ScY$_{3}$Se$_{6}$ (P2$_{1}$/m), Sc vacancy diffusion, ion charge: 3, path: the easiest / ML-r2SCAN+rVV10 on a learned potential's paths / activation energy for migration: 1.24 eV